Output of a DFT surrogate for known or invented materials

ML-DFT-r2SCAN predicts that CaLa2ZnRe2 (R-3m) (remark: without LO-TO splitting) has a maximum zone-center phonon frequency (no LO-TO splitting) of 220 cm⁻¹.

ML-DFT-r2SCAN predicts that Au2AgGe (C2/m) has an average linear thermal expansivity at T = 300 K of 21.4 10⁻⁶/K.

ML-r2SCAN+rVV10 predicts that the (11-1) surface of monoclinic YIn3Br6 (P2_1/c, No. 14) has a specific surface energy of 0.19 J m-2.

ML-DFT-r2SCAN predicts that monoclinic LiYW2O8 (lithium yttrium tungstate) (P2/c, No. 13) (at T = 300 K) has a kL (no isotope scattering) of 1.82 W/(m·K).

ML-RPBE predicts that the (110) surface of Cu2BiSb2Pd2 (P4/mmm) has a ΔE_H (RPBE) of 0.08 eV.

ML-HSE06+SOC predicts that In0.8125Ga0.1875P/In0.4375Al0.5625As0.625P0.375 on Al0.625Ga0.375As0.4375Sb0.5625(001) (remark: this method failed a lab check) has a valence band lineup (In0.8125Ga0.1875P measured from In0.4375Al0.5625As0.625P0.375) of -0.01 eV.

ML-r2SCAN+rVV10 predicts that glassy Hf76Si18O6 (at.%, mass density 2.629 g cm⁻³) (remark: a learned potential made the glass) has a formation energy of -0.38 eV atom⁻¹.

ML-DFT-r2SCAN gives the (101) surface of orthorhombic FeCoB3 (Cmcm, No. 63) a specific surface energy of 1.81 J m-2.

ML-r2SCAN+rVV10 with HSE06 band edges gives WS2 monolayer in contact with As (01-12) (remark: this method failed a lab check) a barrier height ΦBn of 0.65 eV.

ML-DFT-r2SCAN predicts that a Nb3Au/a-SiO2 gate stack (remark: a learned potential made the glass) has a work of separation with slabs frozen at the interface geometry of 1.05 J m-2.

ML-DFT-r2SCAN gives the (10-10) surface of hexagonal YPt2B (P6_222, No. 180) a specific surface energy of 1.81 J m-2.

an ML model of a learned potential predicts that amorphous As66Mg34 oxynitride with 21% N has a density of 3.80 g/cm^3.

ML-r2SCAN with HSE06's shift gives glassy Ga14In7Te79 (at.%) (remark: a learned potential made the glass; this method failed a lab check) an estimated E_Tauc of 0.68 eV.

ML-DFT-r2SCAN gives monoclinic CuAu6Ga2 (C2/m, No. 12) an estimated electronic band gap of 0.00 eV.

an ML model of the study of a defect (r2SCAN, against HSE06's band edges, with one trapped carrier's self-interaction removed) predicts that Nb_i in rhombohedral La3YO6 (R-3, No. 148) (remark: further charges may be stable) has a defect formation energy at mid-gap under the most favorable growth conditions of -0.19 eV.

ML-DFT-r2SCAN gives Ba2Fe2N3 (Cmce) an intrinsic resistivity at 300 K of 114 micro-ohm cm.